Machine-learning estimates, not calculations

ML-estimated r2SCAN+rVV10 run on orthorhombic SrNbO₃(010) on a cubic AgCl(100) substrate (remark: this method failed a lab check: work of separation) finished: work per unit area to separate the interface into two free surfaces = 1.2 J m-2